| formula | space group | system | theory | remark | result |
|---|---|---|---|---|---|
| Re3Fe on amorphous ZrO2 with 4.5 O/nm² between them | - | - | ML-r2SCAN | a learned potential made the glass; this method failed a lab check | effective work function of the metal on the dielectric 4.54 eV |
| ScRu in contact with InGaP₂(001) | - | - | ML-r²SCAN with HSE06 band edges | this method failed a lab check | Ec − EF at the interface 0.59 eV |
| Sb₀.₄₂Se₀.₄₉S₀.₀₉ glass | - | - | ML-r²SCAN+rVV10 | a learned potential made the glass | formation energy E_f -0.18 eV per atom |
| Hf₂Si in contact with H-terminated diamond(001) | - | - | ML-r2SCAN | - | interface energy 2.34 J m⁻² |
| orthorhombic Li₆NCl₃ | Ibca, orthorhombic | Cl vacancy | ML-DD-RSH-CAM | further charges may be stable | charge-state transition level (-1/0) referenced to the VBM 4.20 eV |
| bilayer black P | - | - | ML-r²SCAN+rVV10 | this method failed a lab check | ideal work of separation 0.374 J m⁻² |
| tetragonal LiInSe₂ | P4₂/m, tetragonal | at T = 300 K | ML-r²SCAN+rVV10 | - | κ_lat without phonon-isotope scattering 2.22 W m⁻¹ K⁻¹ |
| tetragonal CaMg₂₈Zn₂Cd₂Cu₃O₃₆ | I4/mmm, tetragonal | - | ML-r2SCAN | - | effective hole mass 3.9 m_e |